compound; space group; system; functional; remark; result
amorphous 69Y2O3·31Nb2O5; -; -; ML-r2SCAN+rVV10; a learned potential made the glass; formation energy per atom (E_form) -3.57 eV atom⁻¹
amorphous Ni45Co20B17P18; -; -; ML-r²SCAN; a learned potential made the glass; density 7.56 g cm⁻³
rhombohedral Ir3Te4; #166; -; ML-r2SCAN+rVV10; without LO-TO splitting; highest-frequency Γ mode without LO–TO splitting 193 cm-1
monoclinic Rb3DySc2O6; #12; -; ML-HSE06; -; heat of formation -2.77 eV atom⁻¹
amorphous Fe70Nb15Co6B9; -; -; ML-r²SCAN; "a learned potential made the glass; the modulus is about 15% above a fully relaxed glass's"; elastic modulus (E) 148 GPa
amorphous Sb11S89; -; -; ML-r2SCAN with HSE06's shift; "a learned potential made the glass; this method failed a lab check"; predicted optical band gap E_g from the Tauc plot 2.09 eV
trigonal Pb5Cd3S8; #163; -; ML-HSE06; -; high-frequency relative permittivity 10.2
Y4Sc2O9; C2/m; -; ML-r2SCANh; without LO-TO splitting; highest-frequency Γ mode without LO–TO splitting 694 cm-1
amorphous 81.7ZnO·13Al2O3·5.3Ga2O3; -; -; ML-r2SCAN+rVV10; a learned potential made the glass; density 4.85 g cm⁻³
amorphous 48.2SiO2·34.1TiO2·9.4Ta2O5·8.2La2O3; -; -; ML-r²SCAN; a learned potential made the glass; formation energy per atom (ΔE_f) -3.07 eV atom⁻¹
Sc5Si3/Si(111) Schottky junction; -; -; ML-r2SCAN with HSE06 band edges; this method failed a lab check; Schottky barrier Φ_n 0.21 eV
tetragonal Sc3S2; #139; -; ML-r2SCAN+D4; -; heat of formation -1.66 eV atom⁻¹
monoclinic RaNaB7CO10; #14; -; ML-HSE06; -; predicted energy band gap 6.19 eV
AgZnIn; P3m1; (01-13) surface; ML-r²SCAN; -; surface energy σ 0.58 J m⁻²
Ba3Sr9W4O24; P21/c; -; ML-GW (G0W0 from r2SCAN); -; predicted energy band gap 4.86 eV
tetragonal CuInSe2; #122; N substituting for Se, in the growth that favours it most; ML-r2SCAN with HSE06 band edges; further charges may be stable; defect formation energy at mid-gap 2.74 eV